These notes report only estimates from a machine-learned model of what the named methods would give, not calculations or measurements. Some random noise has been added.

This section concerns substitutional Ni on the Ge site in the first coordination shell of interstitial Ru in SiGe, ordered as zinc blende (the real alloy is random), whose neutral complex binding energy in surrogate HSE06 is about 2.10 eV.
Method: surrogate HSE06; property: interstitial binding energy (relative to the existing neutral cluster and a distant neutral interstitial, positive if bound); structure: the complex formed when an extra N atom between lattice sites joins a monovacancy with four Be substituted in its first shell in Ge; value: 4.7 eV.
Surrogate HSE06 predicts the association energy (energy released on pairing, with all species neutral) for P substituting for Ge paired with one Ba atom in place of a host Si atom at nearest-neighbour distance in SiGe, ordered as zinc blende (the real alloy is random) to be about 2.01 eV.
The value we adopt for the surrogate HSE06 interstitial binding energy (relative to the existing neutral cluster and a distant neutral interstitial, positive if bound) of the Sc_i defect bound to the Al4V complex in Si is about 1.2 eV.
Result for a defect pair in Si with substitutional Mn next to substitutional Cd on the Si site (remark: all defects neutral), surrogate HSE06 level, defect-pair binding energy: 0.28 eV.
With surrogate HSE06, the pairwise binding energy for N substituting for Si paired with F occupying one Si site at nearest-neighbour distance in SiGe (remark: all defects neutral) is about 1.41 eV.
For a complex of substitutional In on the Si site and an interstitial Ta atom at nearest-neighbour separation in SiGe, ordered as zinc blende (the real alloy is random), the neutral complex binding energy expected from surrogate HSE06 is 1.4 eV.
For the Ni_i defect trapped by the S2V complex in germanium (remark: all defects neutral), the incremental interstitial binding energy at the surrogate HSE06 level of theory is 2.3 eV.
Within the surrogate HSE06 approximation, the pair stabilization energy (energy saved by combining two neutral defects into a neutral complex) for Ge (Fd-3m) containing Pt substituting for Ge and substitutional Bi on the Ge site as nearest neighbours takes the value about 1.2 eV.
The table lists the surrogate HSE06 total cluster binding energy for a vacant site bordered by two As and one Ga in substitutional positions in Ge (Fd-3m) (remark: all defects neutral) as 3.62 eV.
